Values estimated by a neural network for materials that may not exist:

Calculations on C replacing O in rhombohedral SmOF with ML-hybrid DFT (HSE06) (remark: further charges may be stable; 4f levels left out) yield an acceptor level (0/1-) above E_v of 3.41 eV.
Calculations on Li on Ge's site in GeS2 (I-42d) with ML-r²SCAN+rVV10 with HSE06 band edges (remark: further charges may be stable) yield an acceptor level (0/1-) above E_v of 1.35 eV.
Calculations on Al replacing Si in Ge₉Si (Imm2) with ML-hybrid DFT (HSE06) (remark: further charges may be stable) yield an acceptor level (0/1-) above E_v of 0.01 eV.
Calculations on Sb replacing Ge in Zn₂GeSnP₄ (I4̄) with ML-r²SCAN with HSE06 band edges (remark: further charges may be stable) yield an acceptor level (0/1-) above E_v of 1.69 eV.
With ML-r²SCAN with HSE06 band edges, we obtain for Te replacing O in Na₃MgHP₂O₈ (P1̄) (remark: further charges may be stable) an acceptor level (0/1-) above E_v of 5.43 eV.
Calculations on As on Lu's site in Ba3LuAs3 (Cmce) with ML-hybrid DFT (HSE06) (remark: further charges may be stable) yield an acceptor level (0/1-) above E_v of 1.12 eV.
Calculations on Mo replacing Al in InAl₂As₃ (Cc) with ML-r²SCAN+rVV10 with HSE06 band edges (remark: further charges may be stable) yield an acceptor level (0/1-) above E_v of 1.56 eV.
With ML-hybrid DFT (HSE06), we obtain for Al replacing Si in SiC (P6₃mc) (remark: further charges may be stable) an acceptor level (0/1-) above E_v of 0.28 eV.